Estimated by a model fitted to DFT

Crystal, Functional, Remark, Work of separation [J/m²]
tetragonal CuAu(001) with a monoclinic Ni₃Sn₄(100) overlayer, estimated r²SCAN+rVV10, -, 3.2
P6/mmm NdGa2(10-12) on Fm-3m SrS(100), estimated r²SCAN+rVV10, this method failed a lab check: work of separation, 1
Pnma Nb2C(100) on P4/mmm Ba2Nb5O9(001), estimated r²SCAN+rVV10, -, 2.6
hexagonal BaAgSb(101̄0) with a tetragonal Ba₂OTe(001) overlayer, estimated r²SCAN+rVV10, -, 0.4
trigonal Sb₂Te(0001) with a CsCl-type ThTe(110) overlayer, estimated r²SCAN+rVV10, -, 1.2
trigonal SrZn₂P₂(0001) with a hexagonal Pd₂Si(112̄1) overlayer, estimated r²SCAN+rVV10, this method failed a lab check: work of separation, 1.4
P63/mmc Hf(10-10) on I4/mmm Mn2Au(103), estimated r²SCAN+rVV10, -, 3.4
tetragonal Ca₄Sb₂O(001) with a cubic CdTe(100) overlayer, estimated r²SCAN+rVV10, -, 0.7
tetragonal Nb₅Si₃(101) with a cubic PrB₆(111) overlayer, estimated r²SCAN+rVV10, -, 3.1
tetragonal TlInTe₂(110) with a cubic LaS(100) overlayer, estimated r²SCAN+rVV10, this method failed a lab check: work of separation, 1.2
scheelite-type SrZnF₄(112) with a rhombohedral CdCl₂(0001) overlayer, estimated r²SCAN+rVV10, -, 0.4
Pnnm FeAs2(001) on P-3m1 MgO2H2(0001), estimated r²SCAN+rVV10, -, 0.4